Within ML-r2SCAN+rVV10 with HSE06 band edges, the CaMoO₄(001) (scheelite type)–Co(0001) interface is found to have a Schottky barrier height for electrons of 0.7 eV. a-Zr₂₈.₃Y₆.₉Ta₃.₁O₃₅.₈N₂₅.₉ was studied in ML-r2SCAN+rVV10 (remark: a learned potential made the glass), where its energy of formation ΔEf equals -2.8 eV/atom. Cs2NaCuH6 (space group P-1) was studied in ML-HSE06, where its predicted bandgap equals 3.1 eV. Within ML-r2SCAN+rVV10, MgS(100)/Ta₂Se(001) (remark: this method failed a lab check) is found to have a work of separation of 0.4 J/m2. Within ML-r2SCAN, CsCdScO3 (space group Cmcm) is found to have a hole effective mass mh* of 2.3 mₑ. a-Si₂₃.₈Mg₁₅.₂O₅₇.₃N₃.₇ was studied in an ML model of a learned potential, where its density ρ equals 2.6 g cm⁻³. The (01-15) surface plane of Pu₂Y₂UO₁₀ (space group #166) was studied in ML-r2SCAN, where its ionization potential equals 5.6 eV. Within ML-HSE06, Rb₂₄IBr₇O₈ (space group #107) is found to have an electronic contribution to the dielectric constant of 2.6. In0.0625Al0.9375As/Si0.875Ge0.09375Sn0.03125 on Si0.75Ge0.25(001) was studied in ML-HSE06 + spin-orbit coupling (remark: this method failed a lab check), where its valence band step from Si₀.₈₇₅Ge₀.₀₉₃₇₅Sn₀.₀₃₁₂₅ to In₀.₀₆₂₅Al₀.₉₃₇₅As equals -0.2 eV. N₂H₃PtO₂ (space group #11) was studied in ML-r2SCAN+rVV10, where its me* equals 2.0 mₑ. Sc₅Pd₆Zn (space group #71) was studied in ML-r2SCAN, where its formation energy from the elements equals -0.9 eV/atom. TiSi (space group #216) was studied in ML-HSE06+D3 (remark: without LO-TO splitting), where its top zone-centre optical mode equals 377 cm^-1.